Machine-learning estimates, not calculations

According to ML-predicted r2SCAN+rVV10, R-3c InF3(01-12) on Fm-3m Li2O(111) has a work of separation of 0.49 J/m².
According to ML-predicted r2SCAN+rVV10, Pmmn Cu3Al(001) on Pm-3m TiRu(100) has a work of separation of 3.75 J/m².
At the ML-predicted r2SCAN+rVV10 level, CuAu(101) on MoO2(100) (tugarinovite structure) (remark: this method has passed no lab check, and failed one on pairs that react) shows a work of separation of 1.28 J/m².
According to ML-predicted r2SCAN+rVV10, R-3m CuAlO2(01-12) on Fm-3m LiH(100) has a work of separation of 0.94 J/m².
According to ML-predicted r2SCAN+rVV10, Fm-3m Rh(100) on Pn-3m Ag2O(100) (remark: this method failed a lab check: work of separation) has a work of separation of 3.2 J/m².
According to ML-predicted r2SCAN+rVV10, the cubic NiO(100)/tetragonal LaCuOS(001) interface has a work of separation of 1.36 J/m².
At the ML-predicted r2SCAN+rVV10 level, Fd-3m ZnCr2O4(100) on I-4 Cu2ZnGeTe4(001) shows a work of separation of 1.21 J/m².
At the ML-predicted r2SCAN+rVV10 level, Fddd TiSi2(001) on Cmcm YGe3(010) shows a work of separation of 2.43 J/m².